Properties predicted by machine learning for possibly hypothetical materials (not first-principles results).

We ran ML-RPBE on the (112) face of In4Rh3Zn (I4/mmm) and found that its RPBE-calculated nitrogen adsorption energy ΔE_N* is 0.9 eV. When La3Ga2FePtRh7 (Cmc2_1) is calculated with ML-DFT-r2SCAN, the incompressibility is 143 GPa. We ran ML-DFT-HSE06 on a-As27Ge11Se62 (remark: a learned potential made the glass) and found that its predicted bandgap energy with band tails omitted is 2.3 eV. When the (10-11) face of Fe9ScGe2 (P6_3/mmc) is calculated with ML-RPBE, the RPBE-calculated hydrogen adsorption energy ΔE_H* is -0.7 eV. We ran ML-r2SCAN+rVV10 with HSE06 band edges on the Sr (111)/SrO (001) (rock salt type) interface and found that its Schottky barrier height for electrons is 0.9 eV. We ran ML-r2SCAN+rVV10 with HSE06 band edges on Ge on P's site in Ba4P2Te (I-42d) (remark: further charges may be stable) and found that its (-/0) level relative to the valence band maximum is 0.8 eV. We ran ML-DFT-r2SCAN on a neutral Fe vacancy in Fe3Al2Si3 (P-1) (Fe-rich) and found that its defect formation energy is 1.8 eV. When an isolated Se impurity in zirconium (P6/mmm) is calculated with ML-DFT-r2SCAN, the solution energy relative to the elemental solute is -1.3 eV. When ordered MgGe4Te2.5S2.5 (R32) is calculated with ML-r2SCAN+rVV10, the E_f is -0.3 eV/atom. When Co3RhBi8 (C2/m) is calculated with ML-r2SCAN+rVV10, the plasma frequency is 2.9 eV. When Ga4AsP3 (P63mc) is calculated with ML-r2SCAN+rVV10, the incompressibility is 86 GPa. When P42/mnm IrO2(100) on Ia-3 Tm2O3(110) is calculated with ML-r2SCAN+rVV10 with HSE06 band edges (remark: this method failed a lab check; 4f levels left out), the Schottky barrier height for electrons is 3.3 eV.